Surrogate-model predictions

When Be in interstitial configuration with charge 0 in SiC (3C) is calculated with surrogate HSE06, the diffusion barrier is 2.19 eV.